Estimated by a model fitted to DFT

ML-HSE06 gives a complex of a Be_Hf substitution and C on the Hf site in monoclinic HfO2 (remark: shallow levels aren't counted) a E(+3/+2) − E_VBM of 0.35 eV.